Properties predicted by machine learning for real and hypothetical materials (not calculations)

Q: What does ML-r2SCAN meta-GGA give for Ag3PtRh3O8 [C2/m]?
A: The me* is 0.8 mₑ.

Task: estimate the ML-r2SCAN+rVV10 result for CsRb2NaO2 [Pnnm].
Answer: me* 0.4 mₑ